Compound; Space group; Theory; Largest effective e31 of a substrate-clamped film [C/m²]
Zn4TeSe2O; I-42m; ML-DFT-r2SCAN; 0.133
scandium aluminum selenide Sc₃AlSe₆; #36; ML-r²SCAN+rVV10 and r²SCAN; 0.263